Approximate values: calculated results with some random noise added.

With exchange and correlation described by approximate DFT-HSE06, the complex binding energy (positive if bound) for Fermi energy at the conduction band edge for S substituting for O paired with Sc substituting for Hf (S_{O}–Sc_{Hf}) in monoclinic HfO₂ (remark: a level of S_O–Sc_Hf may be missing) is about 0.25 eV.
The approximate DFT-r2SCAN value of the complex binding energy (positive if bound) for Si_{Al}¹⁺ + Oᵢ⁰ -> (Si_{Al}-Oᵢ)¹⁺ for Si substituting for Al paired with interstitial O (Si_{Al}–Oᵢ) in α-Al₂O₃ is about 0.62 eV.
For a system consisting of O on F's site next to interstitial F in CaF2 (Fm-3m) (remark: O_F–F_i(+2) has rearranged away from the named sites; the host may rearrange around O_F(+2)), the approximate DFT-r2SCAN complex binding energy (positive if bound) for O_{F}²⁺ + Fᵢ⁰ -> (O_{F}-Fᵢ)²⁺ is about 1.09 eV.
Approximate PBE0 | Sn on In's site next to a vacancy of In in bixbyite In2O3 (Ia-3) (remark: the host may rearrange around Sn_In–v_In(+2); the host may rearrange around v_In(+1)) | complex binding energy (positive if bound) for Sn_{In}¹⁺ + V_{In}¹⁺ -> (Sn_{In}-V_{In})²⁺ | 0.7 eV
Based on approximate DFT-HSE06, the complex binding energy (positive if bound) for Fermi energy at mid-gap for a substitutional Al impurity paired with a substitutional B impurity (Al_{Ge}–B_{Ge}) in diamond-cubic Ge (Fd-3m, no. 227) is estimated at about -0.13 eV.
The complex binding energy (positive if bound) for Mg_{Al}¹⁻ + Zn_{Al}⁰ -> (Mg_{Al}-Zn_{Al})¹⁻ for Mg on Al's site next to Zn on Al's site in wurtzite AlN (P63mc), according to approximate DFT-r2SCAN, is 0.22 eV.
Approximate DFT-HSE06 | a substitutional As impurity paired with a substitutional Sn impurity (As_{C}–Sn_{C}) in diamond (C) (remark: As_C–Sn_C(0) may not be converged) | complex binding energy (positive if bound) for As_{C}⁰ + Sn_{C}⁰ -> (As_{C}-Sn_{C})⁰ | about -2.31 eV
The approximate PBE0 result for the complex binding energy (positive if bound) for Cl_{O}¹⁺ + V_{Zn}¹⁻ -> (Cl_{O}-V_{Zn})⁰ of Cl on O's site next to a vacancy of Zn in wurtzite ZnO (P63mc) is about 1.5 eV.
The approximate DFT-HSE06 functional places the complex binding energy (positive if bound) for B_{Ga}¹⁺ + Sc_{Ga}⁰ -> (B_{Ga}-Sc_{Ga})¹⁺ for B substituting for Ga paired with Sc substituting for Ga (B_{Ga}–Sc_{Ga}) in wurtzite GaN (P6₃mc, no. 186) at 0.23 eV.
Based on approximate DFT-HSE06, the complex binding energy (positive if bound) for Fermi energy at mid-gap for Se substituting for S paired with a Mo monovacancy (Se_{S}–V_{Mo}) in molybdenite (MoS₂) (P6₃/mmc, no. 194) is estimated at about 0.06 eV.
Within the approximate DFT-r2SCAN approximation, the complex binding energy (positive if bound) for Sn_{Hf}²⁻ + Ti_{Hf}¹⁻ -> (Sn_{Hf}-Ti_{Hf})³⁻ for Sn substituting for Hf paired with Ti substituting for Hf (Sn_{Hf}–Ti_{Hf}) in m-HfO₂ takes the value about -0.07 eV.
The complex binding energy (positive if bound) for In_{Zn}¹⁺ + N_{O}⁰ -> (In_{Zn}-N_{O})¹⁺ for In substituting for Zn paired with N substituting for O (In_{Zn}–N_{O}) in wurtzite ZnO, according to approximate DFT-r2SCAN, is about 0.22 eV.
Question: For C substituting for S paired with Se substituting for S (C_{S}–Se_{S}) in molybdenite (MoS₂) (P6₃/mmc, no. 194), what is the complex binding energy (positive if bound) for Fermi energy at the valence band edge in approximate DFT-HSE06? Answer: 0.01 eV.
